Surrogate-model predictions

hexagonal Hf5Si3 (10-11)/α-W (110) stack
functional: ML-predicted r²SCAN+rVV10
interfacial work of separation: 4.31 J/m2

tetragonal HfO2 (100)/cubic Ge (111) stack
functional: ML-predicted r²SCAN+rVV10
interfacial work of separation: 1.16 J/m2

γ-Sr2GeSe4 (100)/orthorhombic Sc2S3 (001) stack
functional: ML-predicted r²SCAN+rVV10
interfacial work of separation: 0.66 J/m2

anti-CdI2-structured Nb2C (01−12)/V (110) interface
functional: ML-predicted r²SCAN+rVV10
remark: this method has passed no lab check, and failed one on pairs that react
interfacial work of separation: 4.29 J/m2

P63/mmc V2AlC(0001) on I-42d CuPN2(100)
functional: ML-predicted r²SCAN+rVV10
remark: this method failed a lab check: work of separation
interfacial work of separation: 3.75 J/m2

cubic FeRh (111)/trigonal Ti6O (0001) stack
functional: ML-predicted r²SCAN+rVV10
interfacial work of separation: 4.33 J/m2

Pmmn Cu3Ge(100) on P-3m1 CaMg2N2(10-11)
functional: ML-predicted r²SCAN+rVV10
remark: this method failed a lab check: work of separation
interfacial work of separation: 1.14 J/m2

B2 YAg (100)/orthorhombic K2PtS2 (001) stack
functional: ML-predicted r²SCAN+rVV10
remark: this method failed a lab check: work of separation
interfacial work of separation: 0.78 J/m2

fluorite-type PtIn2 (111)/L21 Co2FeAl (110) stack
functional: ML-predicted r²SCAN+rVV10
interfacial work of separation: 2.2 J/m2

Pm-3m Pd3Sn(100) on Cmcm YGe3(010)
functional: ML-predicted r²SCAN+rVV10
interfacial work of separation: 4.04 J/m2

cubic Laves phase ScNi2 (100)/fcc Au (100) stack
functional: ML-predicted r²SCAN+rVV10
interfacial work of separation: 3.36 J/m2

Pm-3m SrTl(110) on R-3m Bi(01-12)
functional: ML-predicted r²SCAN+rVV10
interfacial work of separation: 1.17 J/m2